Estimates, from a fitted model

# ML-estimated ionization energy IE [eV]; ML-estimated mean atomic volume [Å³ per atom]; ML-estimated highest phonon frequency [cm⁻¹]; ML-estimated band gap [electronvolts]; ML-estimated Hill shear modulus [GPa]
Nd₂Cd₃Fe₂Pt₃O₁₅ = 6.11 11.99 645 1.45 57
HfTeSe = 5.44 27.2 214 0.47 22
SnIH = 5.34 28.1 1506 2.09 7.3
Sn2Br5N = 6.95 29.8 601 2.41 9
CdH₄Ge₂Cl₂N₄ = 7.23 13.97 2421 3.83 16
OCl₂ = 7.33 22.5 853 2.77 5.2
Ba₄Si₂OsSe₁₀ = 4.80 28.5 482 1.47 18
GeH₆CNCl₃ = 7.31 14.35 2828 4.28 5.2
P-3m1 Ti₀.₉₉₇Zr₀.₀₁O₂ = 8.03 10.79 800 3.10 100
Pnma CaZrTe3 = 5.40 30.5 225 0.58 22
CdH₄Ba₃SBrN₃ = 4.51 19.03 2354 2.61 17
PdBr4 = 6.82 28.5 280 1.15 7.2
Cd3Te3Pd2S2 = 5.71 25.0 300 0.83 16
LiAlHg2Se4 = 6.39 25.3 399 1.63 17
GeS₀.₉₂Te₀.₀₈ = 5.37 21.7 313 1.40 20
Cu₁.₃₈Li₀.₆₂SnTe₃ = 5.12 28.4 331 0.54 16
NbZn2I9 = 6.43 38.9 232 1.78 6.7
Be₂HgSe₃ = 6.36 20.2 550 2.26 32
Na₂RbCaF₆ = 7.59 15.71 434 7.09 18
CH₆NPtI₃ = 5.47 18.06 2846 1.40 6.5
SnH₆Br₃NCl = 6.49 17.69 2432 3.08 5.3
CdH₃C₄P₃O₂ = 6.49 14.37 2774 2.78 8
F = 11.58 15.15 1108 6.13 3.5
silicon(II) sulfide = 5.68 21.6 538 1.66 21